ML-r2SCAN+rVV10 predicts that Fd-3m ZnGa2O4(110) on top of P21/m Bi2In4S9(001) (remark: this method failed a lab check) has a work per unit area to separate the interface into two free surfaces of 1.04 J/m². ML-r2SCAN+rVV10 gives Fm-3m TiN(100) on top of P42/mnm NiF2(110), coincidence cell 2 (remark: this method failed a lab check) a work per unit area to separate the interface into two free surfaces of 1.21 J/m². ML-r2SCAN+rVV10 predicts that Pnma MoO3(100) on Pm-3m SrZrO3(100), fit 2 (remark: this method failed a lab check) has a work per unit area to separate the interface into two free surfaces of 0.61 J/m². ML-r2SCAN+rVV10 gives P42/nmc ZrO2(001) on top of P6/mmm BaAg5(0001) (remark: this method failed a lab check) a work per unit area to separate the interface into two free surfaces of 1.00 J/m². ML-r2SCAN+rVV10 predicts that P63/mmc Er(0001) on top of I41/amd BaCu2O2(100) (remark: this method failed a lab check) has a work per unit area to separate the interface into two free surfaces of 2.51 J/m². ML-r2SCAN+rVV10 predicts that R-3c Ba3W2O9(01-12) on F-43m ZnSe(110), fit 2 (remark: this method failed a lab check) has a work per unit area to separate the interface into two free surfaces of 0.54 J/m². ML-r2SCAN+rVV10 predicts that P63/mmc Tb(0001) on top of R-3m Ba3V2O8(0001) (remark: this method failed a lab check) has a work per unit area to separate the interface into two free surfaces of 1.05 J/m². ML-r2SCAN+rVV10 gives P-3m1 HfS2(0001) on top of R3m GeTe(11-20) (remark: this method failed a lab check) a work per unit area to separate the interface into two free surfaces of 0.25 J/m². ML-r2SCAN+rVV10 predicts that Fm-3m BaF2(111) on I-42d AgGaS2(110) (remark: this method failed a lab check) has a work per unit area to separate the interface into two free surfaces of 0.59 J/m². ML-r2SCAN+rVV10 predicts that Im-3m Fe(110) on top of F-43m LiZnN(110) (remark: this method failed a lab check) has a work per unit area to separate the interface into two free surfaces of 2.49 J/m². ML-r2SCAN+rVV10 gives Pm-3m ScAl3(110) on top of Fm-3m CaF2(110), coincidence cell 2 (remark: this method failed a lab check) a work per unit area to separate the interface into two free surfaces of 0.87 J/m². ML-r2SCAN+rVV10 predicts that P63mc AlN(11-20) on top of Ibam Ba2ZnAs2(110) (remark: this method failed a lab check) has a work per unit area to separate the interface into two free surfaces of 0.73 J/m². ML-r2SCAN+rVV10 predicts that Im-3m Na(110) on top of Pnma SrSnO3(010) (remark: this method failed a lab check) has a work per unit area to separate the interface into two free surfaces of 1.78 J/m². ML-r2SCAN+rVV10 predicts that P63/mmc Ti3SiC2(10-12) on I-4 Cu2ZnGeTe4(001) (remark: this method failed a lab check) has a work per unit area to separate the interface into two free surfaces of 1.99 J/m². ML-r2SCAN+rVV10 predicts that P-3m1 TiTe2(0001) on top of P41212 MgAs4(100) (remark: this method failed a lab check) has a work per unit area to separate the interface into two free surfaces of 0.28 J/m². ML-r2SCAN+rVV10 gives Pm-3m NiAl(110) on top of P63/mmc Ti2AlN(0001) (remark: this method failed a lab check) a work per unit area to separate the interface into two free surfaces of 4.39 J/m². ML-r2SCAN+rVV10 predicts that P6/mmm NbAu2(11-20) on top of Fm-3m KF(100) (remark: this method failed a lab check) has a work per unit area to separate the interface into two free surfaces of 0.68 J/m². ML-r2SCAN+rVV10 predicts that F-43m AlSb(110) on top of Fm-3m K2Te(110) (remark: this method failed a lab check) has a work per unit area to separate the interface into two free surfaces of 0.55 J/m². ML-r2SCAN+rVV10 gives Fm-3m Pt(111) on I-42d ZnSnSb2(110) (remark: this method failed a lab check) a work per unit area to separate the interface into two free surfaces of 2.53 J/m². ML-r2SCAN+rVV10 gives P63/mcm Sc5Ge3(0001) on top of Im-3m W(110) (remark: this method failed a lab check) a work per unit area to separate the interface into two free surfaces of 3.59 J/m². ML-r2SCAN+rVV10 gives P63/mmc Hf2S(0001) on top of I41/amd GdVO4(100) (remark: this method failed a lab check) a work per unit area to separate the interface into two free surfaces of 2.73 J/m². ML-r2SCAN+rVV10 gives P63/mcm Zr5Ge3(10-10) on top of R-3m KYS2(0001) (remark: this method failed a lab check) a work per unit area to separate the interface into two free surfaces of 0.36 J/m². ML-r2SCAN+rVV10 predicts that Fm-3m Na2O(111) on C2/m Al2O3(100) (remark: this method failed a lab check) has a work per unit area to separate the interface into two free surfaces of 0.61 J/m². ML-r2SCAN+rVV10 gives Fdd2 Y3Ge5(010) on top of Fm-3m Pt(100) (remark: this method failed a lab check) a work per unit area to separate the interface into two free surfaces of 4.14 J/m². ML-r2SCAN+rVV10 predicts that I4/mmm Ba2HfS4(001) on top of Pm-3m CsCl(110) (remark: this method failed a lab check) has a work per unit area to separate the interface into two free surfaces of 0.38 J/m². ML-r2SCAN+rVV10 gives P63/mmc Ti(0001) on top of R-3m KNdS2(10-14) (remark: this method failed a lab check) a work per unit area to separate the interface into two free surfaces of 1.49 J/m². ML-r2SCAN+rVV10 predicts that Imma NiFe2O4(100) [spinel (110)] on top of Fd-3m Mg2GeO4(111) (remark: this method failed a lab check) has a work per unit area to separate the interface into two free surfaces of 3.50 J/m². ML-r2SCAN+rVV10 predicts that Fm-3m LiBr(110) on top of R-3m YOF(0001) (remark: this method failed a lab check) has a work per unit area to separate the interface into two free surfaces of 0.47 J/m². ML-r2SCAN+rVV10 predicts that I4/mmm Sr2ZnN2(001) on Fm-3m Ir(111) (remark: this method failed a lab check) has a work per unit area to separate the interface into two free surfaces of 1.37 J/m². ML-r2SCAN+rVV10 gives Pnma SrHfO3(010) on top of F-43m AlSb(100) (remark: this method failed a lab check) a work per unit area to separate the interface into two free surfaces of 1.40 J/m². ML-r2SCAN+rVV10 predicts that P4/mmm MnGa(001) on top of Im-3m Li(110) (remark: this method failed a lab check) has a work per unit area to separate the interface into two free surfaces of 2.11 J/m². ML-r2SCAN+rVV10 gives F-43m BeS(110) on top of Fm-3m Co2FeAl(111) (remark: this method failed a lab check) a work per unit area to separate the interface into two free surfaces of 1.77 J/m².